Note: every value here is a machine-learned estimate of the named method's result; none was calculated or measured. Some random noise has been added.

ML-predicted HSE06 | the Zr-Fe pair ($\mathrm{Zr_{Si}}$–$\mathrm{Fe_{Ge}}$) in zinc-blende SiGe (F-43m, ordered alloy) | complex binding energy (neutral defects, energy released on pairing) | 1.8 eV
The ML-predicted HSE06 binding energy (positive if they attract) (between neutral defects) for interstitial Ni next to interstitial Pd in diamond-cubic Ge (Fd-3m) is 1.1 eV.
As for the niobium-sulfur pair (Nb(i)–S(i)) in zinc-blende SiGe (F-43m, cubic, chemically ordered alloy), the binding energy (positive if they attract) (between neutral defects) with ML-predicted HSE06 comes out at 1.1 eV.
The predicted sequential binding energy (energy with which the preformed neutral cluster holds one further neutral interstitial) for the complex formed when a single H interstitial joins a vacancy whose nearest neighbours include one Te in diamond cubic elemental silicon, using ML-predicted HSE06, is about 2.3 eV.
At the ML-predicted HSE06 level, the total cluster binding energy for the dopant-decorated vacancy GeAlV in Si (elemental silicon) (remark: all defects neutral) is 2.3 eV.
For the La-Sc pair (La_Ge–Sc_i) in zinc blende Si0.5Ge0.5 (alloy with ordered site occupancy), the E_bind (energy cost of separating the pair) for neutral defects expected from ML-predicted HSE06 is 2.8 eV.
